These calculated values have been blurred a little, so none is exact

4H-SiC [P6_3mc, hexagonal], complex of a magnesium atom occupying a silicon lattice site and an oxygen atom occupying a carbon lattice site by approximate HSE → pairing energy (neutral defects, > 0 is attractive) 5.97 eV
monoclinic HfO2 [P21/c], Al on Hf's site next to Lu on Hf's site by approximate HSE (remark: the host may rearrange around Al_Hf–Lu_Hf(0)) → pairing energy (neutral defects, > 0 is attractive) 0.99 eV
cubic BN, complex of a carbon atom occupying a boron lattice site and a boron monovacancy by approximate HSE → pairing energy ((C(B)-V(B))⁻ from C(B)⁺ + V(B)²⁻, > 0 is attractive) 2.11 eV
zinc-blende GaAs, complex of a gallium antisite on the arsenic site and a nitrogen atom occupying an arsenic lattice site by approximate HSE → pairing energy ((Ga(As)-N(As))⁺ from Ga(As)⁺ + N(As)⁰, > 0 is attractive) -0.02 eV
ordered Hf0.5Zr0.5O2 [Pc, monoclinic], complex of an oxygen interstitial and an oxygen interstitial, ordered alloy by approximate HSE (remark: O_i–O_i(-4) may not be converged) → pairing energy (EF = Ev + Eg/2, > 0 is attractive) 0.32 eV
Cu2O [Pn-3m], Zn on Cu's site next to a vacancy of O by approximate HSE → pairing energy ((Zn(Cu)-V(O))⁰ from Zn(Cu)⁰ + V(O)⁰, > 0 is attractive) 0.14 eV
rock-salt MgO, complex of a lithium atom occupying a magnesium lattice site and a scandium atom occupying a magnesium lattice site by approximate HSE → pairing energy (p-type limit, EF = Ev, > 0 is attractive) 0.14 eV
zinc-blende InP [F-43m, cubic], complex of a beryllium atom occupying an indium lattice site and a cadmium atom occupying an indium lattice site by approximate HSE (remark: the host may rearrange around Be_In–Cd_In(0)) → pairing energy (neutral defects, > 0 is attractive) 0.87 eV
monoclinic Ga2O3, complex of a lithium atom occupying a gallium lattice site and a silicon atom occupying a gallium lattice site by approximate HSE → pairing energy (neutral defects, > 0 is attractive) 2.82 eV
diamond cubic Si, complex of substitutional indium and a monovacancy by approximate HSE → pairing energy (neutral defects, > 0 is attractive) 2.1 eV
sinoite (Si2N2O), complex of an aluminum atom occupying a silicon lattice site and an oxygen antisite on the nitrogen site by approximate HSE → pairing energy ((Al(Si)-O(N))⁰ from Al(Si)⁻ + O(N)⁺, > 0 is attractive) 1.6 eV
wurtzite AlN [P6_3mc, hexagonal], complex of a boron atom occupying an aluminum lattice site and a lithium atom occupying an aluminum lattice site by approximate HSE (remark: the host may rearrange around B_Al–Li_Al(+2)) → pairing energy ((B(Al)-Li(Al))²⁺ from B(Al)⁺ + Li(Al)⁺, > 0 is attractive) 0.04 eV
monoclinic ZrO2, complex of a germanium atom occupying a zirconium lattice site and a nitrogen atom occupying an oxygen lattice site by approximate HSE (remark: the host may rearrange around Ge_Zr–N_O(+7); Ge_Zr–N_O(+7) may not be converged) → pairing energy (Fermi level at the host's own trapped hole's level, > 0 is attractive) 1.85 eV
wurtzite GaN [P63mc], S on N's site next to interstitial N by approximate HSE → pairing energy ((S(N)-N(i))⁺ from S(N)⁺ + N(i)⁰, > 0 is attractive) -0.59 eV
α-quartz SiO2 [P3221], P on Si's site next to a vacancy of O by approximate HSE → pairing energy ((P(Si)-V(O))⁰ from P(Si)⁰ + V(O)⁰, > 0 is attractive) 1.6 eV
cubic Y2O3 [Ia-3], Ca on Y's site next to Hf on Y's site by approximate HSE → pairing energy ((Ca(Y)-Hf(Y))⁺ from Ca(Y)⁰ + Hf(Y)⁺, > 0 is attractive) -0.03 eV